orthorhombic YAgGa (Imm2) was studied in ML-DFT (r2SCAN), where its interband ε2 (1.25 eV) equals 30. Within ML-hybrid DFT (HSE06), the (001) surface of Sr6Hf2Pd3N4O23 (P-1) (from the bulk band edges) is found to have an electron affinity of 2.9 eV.